Estimated by a model fitted to DFT

HfO2 (Pca21), Al on Hf's site next to Be on Hf's site / ML-HSE (remark: shallow levels aren't counted) / acceptor level (1-/0) above Ev: 1.29 eV